Surrogate-model predictions

surrogate r2SCAN+rVV10 gives MoSi2 (101) on an Y4C5 (100) substrate an ideal work of separation of 2.06 J m⁻². surrogate r2SCAN+rVV10 predicts that V2B3 (010) on a RuO2 (100) substrate has an ideal work of separation of 5.1 J m⁻². surrogate r2SCAN+rVV10 predicts that Y4C5 (110) on a Rh (100) substrate has an ideal work of separation of 3.71 J m⁻². surrogate r2SCAN+rVV10 predicts that Hf3Si2 (100) on a Mg (10-10) substrate has an ideal work of separation of 2.13 J m⁻².